ML-HSE06 gives the (111) surface of Au₂CdSiTe₄ (space group P1) (from the bulk band edges) an ionization potential (IP) of 5.5 eV.
ML-HSE06 predicts that the (101) surface of Ag₇AlFrIn₇Se₁₆ (space group C2/m) (from the bulk band edges) has an ionization potential (IP) of 5.5 eV.
ML-HSE06 gives the (001) surface of Y2ZnO4 (space group C2/m) (from the bulk band edges) an ionization potential (IP) of 7.1 eV.
ML-r2SCAN+rVV10 predicts that the (112) surface of Cs₂HgO₂ (space group I4/mmm) (from the bulk band edges) has an ionization potential (IP) of 3.6 eV.